Rough figures, taken from calculations and perturbed at random

[approximate r2SCAN] hafnium oxide (Pca21, No. 29), Br interstitial migration, polar orthorhombic, 1- charge state (remark: In r2SCAN a form with the displaced host atom further from the guest, or the host further rearranged, lies up to 0.3 eV below the lowest compact form): migration barrier (along [0 0 1]) = 1.52 eV